Read every value below as a machine-learned estimate of what the stated method would give, not as a calculation or measurement. Some random noise has been added.

Estimated separation energy per unit area (after relaxation, impurity kept on the side that minimizes the energy) for Ag(111)/CoSi₂(111) (fluorite type) with 4.7 atoms/nm² of C between film and substrate (remark: not checked against measurements) (surrogate r2SCAN): 1.2 J/m^2.
For the pairing energy for neutral pair from neutral constituents (positive if bound) for a complex of substitutional Cd and the Al interstitial (Cd_Ge–Al_i) in diamond-cubic Ge, the surrogate HSE06 value is 2.1 eV.
What does surrogate r2SCAN give for the segregation energy (minimum dopant energy over interface sites minus its energy within the semiconductor) of an extra H atom between lattice sites placed at the a-In₀.₈Nb₀.₂O₁.₇-on-Si(001) interface (remark: an idealized interface; a learned potential made the glass)? -1.80 eV.
The interstitial detachment energy (cost of moving the added interstitial far from the cluster, all species neutral) that surrogate HSE06 assigns to the defect in diamond cubic silicon (Fd$\bar{3}$m) made by adding interstitial Cu to a vacancy whose nearest neighbours include two Sn is 2.74 eV.
The table lists the surrogate r2SCAN work of separation (relaxed separated slabs minus the joined interface, per unit area, with the impurity on its preferred side) for Cr(110) on C-terminated WC(0001) (tungsten carbide type) with an amount of H equivalent to 0.42 ML where the two meet (remark: not checked against measurements) as 6.01 J/m^2.
For N on a host lattice site at the interface that Si(110) forms with Mo₃Ge (remark: an idealized interface), the dopant segregation energy at the surrogate r2SCAN level of theory is -1.9 eV.
Density functional theory with surrogate r²SCAN+rVV10 puts the work of separation (relaxed, with the impurity staying on whichever surface gives the lower energy) for the Bi(0001)/MgO(001) (rock salt type) junction incorporating 3.8e14 atoms/cm² of O (remark: this method failed a lab check: a work of adhesion's change between two substrates) at 0.38 J/m^2.
Within surrogate r²SCAN+rVV10, the relaxed work of adhesion for MgB₂(101̄1) (aluminium diboride type) covered first with 6.2e14 atoms/cm² of F and then with Cu(001) (remark: this method has passed no lab check, and failed one on pairs that react) comes to 0.7 J/m^2.
With surrogate r2SCAN, the segregation energy per atom (most stable interface position minus a position inside the semiconductor) for Mg substituting for Si at the Si(001) face beneath a layer of a-AlO₁.₂₉N₀.₁₄ (remark: an idealized interface; a learned potential made the glass) is -2.1 eV.
Within surrogate HSE06, the interstitial binding energy (relative to the existing neutral cluster and a distant neutral interstitial, positive if bound) for the complex formed when interstitial H joins the dopant-decorated vacancy Ga3V in elemental silicon comes to about 2.41 eV.
Using surrogate HSE06, we find that the binding energy (positive if they attract) (between neutral defects) for the complex formed by S at an interstitial site and Te on the As site in aluminium arsenide is 1.2 eV.
We report the surrogate r2SCAN bulk-to-interface segregation energy for an interstitial Ru atom at the buried interface of W-covered Si(110) (remark: an idealized interface) as about -1.7 eV.
